Estimated by a model fitted to DFT

| compound | theory | ideal work of separation (W_sep) [J/m^2] |
|---|---|---|
| Ca3WO6(10-1) grown on Mg3NF3(100) | estimated r²SCAN+rVV10 | 1.04 |
| Ag3PO4(110) grown on K2PdCl4(201) | estimated r²SCAN+rVV10 | 0.46 |